ML estimates for materials that may not exist (not first-principles results).

ML-r2SCAN run on barium iodate (C2/c) finished: estimated band gap = 4.12 eV
ML-r2SCAN run on Au2Rh8Pd4InNb3 (Pnma) finished: estimated band gap = 0.00 eV